Crystal & Space group & Case & Method & Remark & Result \\
\hline
Zn2In4NiIr2 & C2/m, No. 12 & - & ML-DFT-r2SCAN & - & estimated electronic band gap 0.00 eV \\
Au5Sn deposited on 6H-SiC(000-1) & - & - & ML-r2SCAN with HSE06 band edges & this method failed a lab check & n-SBH 0.98 eV \\
Rb2RuCl6 & Fm-3m, No. 225 & carriers: holes & ML-HSE06 with spin-orbit coupling where it matters, averaged at 300 K, over all directions & - & direction-averaged hole mass from HSE06 4.3 mₑ \\
IrGa deposited on c-BN(110) & - & - & ML-r2SCAN with HSE06 band edges & this method failed a lab check & n-SBH 2.85 eV \\
silver(001)/antifluorite-structured sodium oxide (111) & - & - & ML-r2SCAN+rVV10 with HSE06 band edges & - & n-SBH 2.37 eV \\
TaVF6 & R-3 & (01-12) surface & ML-r2SCAN+rVV10 & - & ionisation energy 4.15 eV \\
scandium in gold at 400 K & - & - & ML-DFT-r2SCAN & - & intergranular segregation free energy -0.20 eV \\
Be4SiGeN4O2 & P21, No. 4 & - & ML-r2SCANh & - & estimated electronic band gap 6.12 eV \\
Ba3Bi4O12 & Im-3m & - & ML-DFT-r2SCAN & - & electron-phonon resistivity at 300 K 34.8 uOhm cm \\
Ba2SrCaAg & P4/mmm & - & ML-DFT-r2SCAN & - & shear modulus G 8.3 GPa \\
a-SiO2/(V,Ge)O_x/a-HfO2 (V:Ge = 50:50 in the interlayer) & - & - & ML-DFT-r2SCAN & a learned potential made the glass; this method failed a lab check; the HfO2 is largely crystalline & V_t shift -0.169 V \\
indium(I) iodide (010)/iridium(111) junction, coincidence cell 4 & - & - & ML-r2SCAN+rVV10 & this method failed a lab check & W_sep 1.41 J m-2 \\
amorphous Fe60Sc19Ta21 & - & - & ML-DFT-r2SCAN & a learned potential made the glass & mass per unit volume 8.75 g/cm^3 \\
InTa2F11 & Ibam, No. 72 & - & ML-DFT-r2SCAN & - & shear modulus G 10.7 GPa \\
CaLa3Bi2 & P-4m2 & (001) surface & ML-r2SCAN+rVV10 & - & specific surface energy 0.76 J m-2 \\
CaZnF4(001)/titanium trialuminide (112) junction & - & - & ML-r2SCAN+rVV10 & this method failed a lab check & W_sep 1.44 J m-2 \\
Co5PtTe12 & C2/m & - & ML-DFT-r2SCAN & - & Drude plasma frequency 3.17 eV \\
a-Al2O3/Co3V interface & - & - & ML-DFT-r2SCAN & a learned potential made the glass; this method failed a lab check & Φ_m,eff 4.33 eV \\
Sr4TeSb3O14 & C2/m, No. 12 & - & ML-DFT-r2SCAN & - & bulk modulus B_0 147 GPa \\
amorphous Si0.61Y0.39OxNy (N/(N+O) = 0.3) & - & - & ML-DFT-r2SCAN & a learned potential made the glass & energy of formation (E_form) -2.66 eV per atom \\
Rh3Ni (10-11) & P63/mmc, No. 194 & - & ML-DFT-r2SCAN & - & work function φ 4.75 eV \\
NaAg2BS3 & Pnma & - & ML-DFT-r2SCAN & - & bulk modulus B_0 34.6 GPa \\
Be5Au on GaP(110) & - & - & ML-r2SCAN with HSE06 band edges & this method failed a lab check & n-SBH 1.26 eV \\
Cu2Ga2Te3S & C2, No. 5 & Sn_Cu defect & ML-r2SCAN+rVV10 with HSE06 band edges & further charges may be stable & charge-state transition level (+/0) referenced to the VBM 1.13 eV \\
TiPdAu5 & P4/mmm, No. 123 & - & ML-DFT-r2SCAN & - & electron-phonon resistivity at 300 K 25.3 uOhm cm \\
AgNi2Zn4 & R-3m, No. 166 & - & ML-DFT-r2SCAN & - & estimated electronic band gap 0.00 eV \\
LiFeGeO4 & Imma, No. 74 & - & ML-DFT-HSE06 & - & estimated electronic band gap 3.42 eV \\
LiMoOsIr & F-43m, No. 216 & - & ML-r2SCAN+rVV10 & - & formation energy from the elements -0.14 eV per atom \\
K2LiAlP2 & Ibam, No. 72 & - & ML-r2SCANh & - & static relative permittivity 9.4 \\
Ti4VZn5 (201) & Pmma, No. 51 & - & ML-RPBE & - & H adsorption energy (RPBE) -0.91 eV \\
amorphous HfO2-SiO2-MgO-B2O3 (18.5 mol% SiO2, 17.4 mol% MgO and 2.6 mol% B2O3, balance HfO2) & - & - & ML-r2SCAN+rVV10 & a learned potential made the glass & Young's modulus 126 GPa \\
BaZn2Au4Al & R-3m, No. 166 & - & ML-DFT-r2SCAN & - & formation energy from the elements -0.45 eV per atom \\